Rough figures, taken from calculations and perturbed at random.

Method: approximate HSE; property: E_m in the (0 0 1) plane; structure: hydrogen hopping between interstitial positions in rhombohedral yttrium oxyfluoride (q=+1); value: about 0.51 eV.
The short answer is that the approximate HSE binding energy (energy released on pairing) for Fermi level at the host's own trapped electron's level for a vacancy of O next to a vacancy of Ti in rutile TiO2 (P42/mnm) (remark: sensitive to the host's soft mode) is about 0.7 eV.
For substitutional Sn on the Al, Ga or In site at the In0.5Al0.5P/In0.5Ga0.5P(001) heterointerface (sheet concentration of 1.55×10¹⁴ atoms/cm²), the dopant energy on the Al sublattice deep inside In0.5Al0.5P, relative to the primary interface site expected from approximate r²SCAN is about 0.1 eV.
According to approximate r²SCAN, the upper bound to the energy barrier for migration in three dimensions for Sn migration by the vacancy mechanism in HfO2 (P21/c, monoclinic, on Hf's site, paired with a vacancy of Hf, charge -4) equals 3.62 eV.
Approximate r2SCAN+rVV10 with HSE06 band edges ΔE_c (GeTe relative to ZrSe2) for R3m GeTe(11-20) on P-3m1 ZrSe2(0001): about 0.04 eV.
Evaluating the ΔE_c (Al0.5625Ga0.4375N relative to Al0.1875Ga0.8125N) for the Ga0.8125Al0.1875N/Ga0.4375Al0.5625N heterojunction, pseudomorphic on GaN(0001) with approximate HSE06 with spin–orbit coupling gives about 0.7 eV.
The E(3+/2+) - E_VBM obtained with approximate HSE for P on Si's site next to interstitial C in 4H-SiC (P63mc) is about 0.43 eV.
The ΔE_c (InSe relative to Mo0.5W0.5S2) obtained with approximate r2SCAN+rVV10 with HSE06 band edges for a bilayer with indium monoselenide on top of W0.5Mo0.5S2 is about -0.57 eV.
When the gallium–vacancy complex (GaZn–VIn) in monoclinic IGZO (InGaZnO4) (P2/m, alloy with ordered site occupancy) (remark: Ga_Zn–v_In can rearrange into a lower defect) is treated with approximate HSE, the E_CBM - E(−/2−) is 1.46 eV.
Approximate HSE | Se in place of Ge or Si at the interface of Ge on Si(001) (1.69×10¹⁴ per cm²) | energy change on moving the impurity from bulk germanium to the interface | -0.13 eV
We consider P on N's site next to a vacancy of Ga in wurtzite GaN (P63mc) (remark: P_N–v_Ga(0) can rearrange into a lower defect; P_N–v_Ga can rearrange into a lower defect), for which the approximate HSE binding energy (energy released on pairing) for neutral defects is about 2.37 eV.
